NaClO3 (space group #198) by ML-DFT (r2SCAN) (remark: without LO-TO splitting) -> ω_max(Γ) 994 1/cm
Na6Si10O23 (space group Amm2) by ML-DFT (r2SCAN) -> K_0 57 GPa
K2AuSb (space group #63) by ML-DFT (r2SCAN) -> static dielectric constant ε_0 12
RbLi2Sr2GaAs2Te2 (space group #14) by ML-r2SCAN+rVV10 -> E_f -1.2 eV per atom